Estimates for ideal, clean interfaces

Rh(100) (Fm3̄m)/PtS(101) (P4₂/mmc); ML-predicted r2SCAN+rVV10 (remark: this method failed a lab check: work of separation); separation work 2.8 J/m^2